Machine-learning estimates, not calculations

ML-r2SCAN+rVV10 gives the Ca(110)/RuSb2(010) interface (remark: this method failed a lab check: work of separation) a work per unit area to separate the interface into two free surfaces of 2.14 J/m^2.

ML-r2SCAN+rVV10 gives the Si(111)/tetragonal BaTiO3(100) interface a work per unit area to separate the interface into two free surfaces of 1.67 J/m^2.

ML-r2SCAN+rVV10 gives the Tl(10-10)/ScPt(110) interface a work per unit area to separate the interface into two free surfaces of 1.4 J/m^2.

ML-r2SCAN+rVV10 predicts that the Ta2GaC(0001)/HfN(100) interface has a work per unit area to separate the interface into two free surfaces of 3.05 J/m^2.

ML-r2SCAN+rVV10 gives the Cu2O(110)/FeSi(110) interface a work per unit area to separate the interface into two free surfaces of 2.72 J/m^2.

ML-r2SCAN+rVV10 gives the PtCoO2(0001)/CaGa2As2(10-14) interface (remark: this method failed a lab check: work of separation) a work per unit area to separate the interface into two free surfaces of 3.18 J/m^2.

ML-r2SCAN+rVV10 gives the Pt(111)/TaNi3(001) interface a work per unit area to separate the interface into two free surfaces of 4.76 J/m^2.

ML-r2SCAN+rVV10 predicts that the LaGa2(10-12)/Ru2B3(10-10) interface has a work per unit area to separate the interface into two free surfaces of 2.64 J/m^2.

ML-r2SCAN+rVV10 gives the Hf(0001)/hexagonal NbN(10-11) interface a work per unit area to separate the interface into two free surfaces of 4.19 J/m^2.

ML-r2SCAN+rVV10 gives the FeNi3(110)/TaN(10-11) (P-6m2) interface a work per unit area to separate the interface into two free surfaces of 4.2 J/m^2.

ML-r2SCAN+rVV10 gives the InGaAs2(100) [zincblende (110)]/B(10-11) interface a work per unit area to separate the interface into two free surfaces of 1.78 J/m^2.

ML-r2SCAN+rVV10 gives the Cd(0001)/SrO-terminated cubic perovskite-structured SrTiO3(001) interface (remark: this method failed a lab check: a work of adhesion's change between two substrates) a reversible work per unit area to separate the interface into two free surfaces of 0.59 J/m^2.

ML-r2SCAN+rVV10 gives the V3B2(110)/Sc5Si3(10-10) interface a work per unit area to separate the interface into two free surfaces of 4.69 J/m^2.

ML-r2SCAN+rVV10 gives the Ti(10-10)/Co2FeAl(110) interface a work per unit area to separate the interface into two free surfaces of 4.64 J/m^2.

ML-r2SCAN+rVV10 predicts that the As2Se3(010)/KErS2(10-14) interface has a work per unit area to separate the interface into two free surfaces of 0.38 J/m^2.

ML-r2SCAN+rVV10 gives the NbAu2(11-20)/ThIr5(10-10) interface a work per unit area to separate the interface into two free surfaces of 4.05 J/m^2.